Compound  Symmetry  System  Theory  Ionization energy [eV]
AgCa2InS4  I-42m  (102) surface plane  ML-r2SCAN meta-GGA  5.2
AlSiAs  P3m1  (10-12) surface plane  ML-r2SCAN+rVV10  5.3